Formula; Symmetry; System; Theory; Remark; Result
amorphous Hf49C29N14H8 at 2.191 g/cm³; -; -; ML-r2SCAN+rVV10; a learned potential made the glass; E 179 GPa
Ag-Zn-In compound Ag5ZnIn; I-4, No. 82; -; ML-r2SCAN, quasi-harmonic to first order; -; average linear CTE at 300 K (r2SCAN) 22 ×10⁻⁶ K⁻¹
Be2CdS3; Cmc21; interstitial S, in the growth that favours it most; ML-r2SCAN with HSE06 band edges; further charges may be stable; defect formation energy at mid-gap 2.5 eV
scandium indium telluride ScInTe3; Cmc21, No. 36; Cl dopant on a Te site; ML-r2SCAN+rVV10 with HSE06 band edges; further charges may be stable; (+/0) CTL above the VBM 0.8 eV
vanadium manganese fluoride VMnF4; P21/c, No. 14; -; ML-r2SCAN+U; -; formation energy -3.0 eV/atom
Hf-Cr-Pr compound Hf5Cr2Pr7; Fmm2, No. 42; -; ML-DFT (r2SCAN); -; bulk modulus B0 50 GPa
Cu(111)/SrZrN2(10-14); -; -; ML-r2SCAN+rVV10 with HSE06 band edges; this method failed a lab check; φBn 0.0 eV
NbV3Ru2; Cmmm; -; ML-DFT (r2SCAN); -; estimated band gap Eg 0.0 eV
Bi2SeS2; R-3m, No. 166; (0001) surface; ML-DFT (r2SCAN); -; valence band maximum below the vacuum level 6.5 eV
lanthanum silver gallium sulfide La2AgGaS5; Cmc21, No. 36; (310) surface; an ML model of the study of adsorption in HSE06 (starting from r2SCAN's structures); -; H adsorption energy (HSE06) 0.4 eV
yttrium palladium nitride Y3PdN; Cmcm, No. 63; -; ML-DFT (r2SCAN); without LO-TO splitting; highest-frequency Γ mode without LO–TO splitting 381 cm^-1
Co(0001)/AlF3(11−20) stack; -; -; ML-r2SCAN+rVV10 with HSE06 band edges; -; φBn 2.2 eV
Rb4Li3NbTe2S4; Cmm2, No. 35; Te vacancy defect; ML-r2SCAN+rVV10 with HSE06 band edges; further charges may be stable; (0/−) CTL above the VBM 2.6 eV
CuPd(110)/bixbyite-structured In2O3(110) stack; -; -; ML-r2SCAN+rVV10 with HSE06 band edges; -; φBn 0.2 eV
barium magnesium telluride BaMgTe2; Pnma, No. 62; Al dopant on a Mg site, in the growth that favours it most; ML-r2SCAN+rVV10 with HSE06 band edges; further charges may be stable; defect formation energy at mid-gap 0.2 eV
holmium iron germanide Ho3Fe4Ge4; Immm, No. 71; (013) surface; ML-DFT (r2SCAN); -; specific surface energy 1.5 J/m²